These calculated values have been blurred a little, so none is exact.

Method: approximate DFT-r2SCAN; property: segregation energy at the deepest site; structure: the Co(Re) alloy at 450 K; value: about -0.37 eV.
The entry for Cu interstitial migration in O2Ti (P42/mnm, rutile, singly positive) records the approximate DFT-HSE06 migration barrier (along [0 0 1]) as 0.2 eV.
We consider the Mg–Zr complex (Mg_Al–Zr_Al) in alpha-Al2O3 (R-3c), for which the approximate DFT-r2SCAN binding energy (positive if they attract) (Mg_Al(-1) + Zr_Al(0) → Mg_Al–Zr_Al(-1)) is about 0.3 eV.
The approximate DFT-r2SCAN value of the migration barrier (along [0 0 1]) for Si interstitial migration in GeO2 (P3121, α-quartz, net charge +4) (remark: The lowest form's or the saddle's largest moves, in the smaller cell and then in HSE06, add up to over 0.8 Å, so HSE06's value is less sure) is about 1.49 eV.
Within the approximate PBE0 approximation, the binding energy (positive if they attract) (H_i(+1) + N_i(+1) → H_i–N_i(+2)) for the H–N complex (H_i–N_i) in monoclinic HfO2 (P21/c) (remark: H_i–N_i can rearrange into a lower defect; N_i can rearrange into a lower defect) takes the value about -0.4 eV.
For the hole barrier from the first layer into the second for Hg0.4375Mg0.5625S/Cd0.1875Mg0.8125Se on InP(001), the approximate HSE06 + SOC value is about 0.00 eV.
Turning to an interstitial fluorine impurity at the film-substrate interface of Si0.75Ge0.25 on Si(001) (1.69×10¹⁴ per cm²) (remark: the alloy is an ordered stand-in), the approximate DFT-r2SCAN partition energy (inside Si0.75Ge0.25 less inside Si) amounts to -0.06 eV.
For GaAs0.1875Sb0.8125/Al0.125Ga0.875Sb on InAs(110), the hole barrier from the first layer into the second expected from approximate HSE06 + SOC is about 0.01 eV.
Using approximate HSE06 + SOC, we find that the electron barrier from the first layer into the second for the junction between Ge and ZnSe, strained to Ge (110) (remark: this method failed a lab check: barrier for electrons) is -0.29 eV.
The approximate r²SCAN+rVV10 with HSE06 band edges number for the conduction offset (film less substrate) of P212121 BaSiO3(001) on P63/mmc BN(0001) is 1.39 eV.
The table lists the approximate r²SCAN+rVV10 with HSE06 band edges conduction offset (film less substrate) for the tetragonal InPS4(100)/cubic SrN2O6(111) interface as about 0.45 eV.
The binding energy (positive if they attract) (B_Si(0) + P_Si(+1) → B_Si–P_Si(+1)) obtained with approximate PBE0 for the B–P complex (B_Si–P_Si) in low quartz (O2Si) is 0.26 eV.
The approximate PBE0 data give the binding energy (positive if they attract) (C_Al(-1) + Mg_Al(-1) → C_Al–Mg_Al(-2)) for the C–Mg complex (C_Al–Mg_Al) in α-Al2O3 as 0.20 eV.
Here the segregation energy from the bulk for boron replacing silicon at site 2 (surrounded by 2 Ge and 2 Si) in atomic layer 4 of sample 1 of an amorphous Ti0.62(Si,Ge)0.38 contact on Si0.5Ge0.5 is given by approximate r²SCAN (Ansatz, on VASP's structure, k points: 4) as about -0.11 eV.
At the approximate r²SCAN (Ansatz, on a learned potential's structure, mesh ang: 32) level, the segregation energy per defect for a (10-12) grain boundary in Ru with C in hole 2 is about -0.93 eV.
The approximate DFT-r2SCAN number for the segregation energy (from the interior of In0.5Ga0.5P) of F_i at the In0.5Ga0.5P/GaAs(001) heterointerface (1.56×10¹⁴ per cm²) is -0.2 eV.
For trigonal HfS2(0001) on monoclinic ZnSiO3(110), the work of separation at the approximate r²SCAN+rVV10 level of theory is 0.3 J/m².
In the case of La4Rh3 on c-BN(110) (remark: this method failed its lab check), the hole barrier from approximate r²SCAN with HSE06 band edges is about 3.5 eV.
